| compound | functional | remark | result |
|---|---|---|---|
| a-Si$_{21}$Ta$_{9.3}$Y$_{5.3}$O$_{47}$N$_{17.4}$ | ML-HSE06 | a learned potential made the glass | estimated gap with tail states 3.75 eV |
| amorphous germanium-tellurium-sulfur (27 at.% Ge, 38 at.% Te and 35 at.% S) | ML-HSE06 | a learned potential made the glass | estimated gap without tail states 1.76 eV |
| a-Si$_{24.4}$Al$_{11.4}$Y$_{2.3}$O$_{47}$N$_{14.9}$ | ML-HSE06 | a learned potential made the glass | estimated gap with tail states 4.71 eV |
| a-Si$_{30.4}$Sr$_{6.7}$Al$_{2.4}$O$_{39.3}$N$_{21.2}$ | ML-HSE06 | a learned potential made the glass | estimated gap with tail states 4.38 eV |
| amorphous As18Si9Se73 | ML-HSE06 | a learned potential made the glass | estimated gap without tail states 2.34 eV |
| a-Ge$_{24.5}$Mg$_{13.2}$O$_{62.3}$ | ML-HSE06 | a learned potential made the glass | estimated gap with tail states 4.52 eV |
| amorphous silicon-arsenic-antimony-selenium-sulfur (3 at.% Si, 10 at.% As, 11 at.% Sb, 29 at.% Se and 47 at.% S) | ML-r²SCAN+D3 | a learned potential made the glass | estimated gap without tail states 1.64 eV |
| a-La$_{22.9}$Si$_{12.4}$Y$_{2.3}$O$_{62.5}$ | ML-HSE06 | a learned potential made the glass | estimated gap with tail states 5.42 eV |